A neutral vacancy on the Se sublattice (V_Se) in Cd₃Se₄Zn (Pmn2₁, no. 31) (Se-rich limit) was studied in ML-r²SCAN, where its defect formation enthalpy ΔHf equals 2.85 eV.
Within ML-r²SCAN, a (112) slab of ditantalum silicide (Ta₂Si) (I4/mcm, no. 140) is found to have a work function φ of 3.96 eV.
Within ML-r2SCAN+rVV10, Cs2NiAl4Si2 (Ccce) is found to have a bulk modulus B of 27.7 GPa.
cobalt(II) metasilicate orthopyroxene was studied in ML-r2SCAN+U (remark: without LO-TO splitting), where its highest-frequency Γ mode without LO–TO splitting equals 1095 cm-1.
Within ML-GGA-PBEsol, the (10-1) surface of Al10Zn3Sb2Pd16Ru3 (P21/m) is found to have a work function φ of 4.69 eV.
Within an ML model of the study of adsorption in HSE06+D4 (starting from r2SCAN's structures), an In₃PS₄(110) slab (I4̄3m, no. 217) is found to have an O adsorption energy (HSE06+D4) of 1.22 eV.
Within ML-HSE, Fe₄O₁₂Sb₂Sr (I4/m, no. 87) is found to have a high-frequency relative permittivity of 4.33.
amorphous Fe74B9Co13Si4 was studied in ML-r²SCAN (remark: a learned potential made the glass), where its mass density equals 7.53 g/cc.
Within ML-r²SCAN, the ZrN/InAs (110) metal-semiconductor junction is found to have an interfacial energy of 1.43 J/m^2.
the GaN/In₀.₂₅Al₀.₃₇₅Ga₀.₃₇₅N heterojunction grown on AlN(0001) was studied in ML-HSE06 + SOC (remark: this method failed a lab check), where its conduction-band offset (In₀.₂₅Al₀.₃₇₅Ga₀.₃₇₅N minus GaN) equals -0.35 eV.
Within an ML model of a dielectric-dependent hybrid + SOC, BaSnO3/CaHfO3 on CaHfO3(001) (remark: this method failed a lab check) is found to have a valence-band offset (BaSnO₃ minus CaHfO₃) of -0.35 eV.
SrMn2As2 (Pnma) was studied in ML-r²SCAN, where its static εr equals 16.8.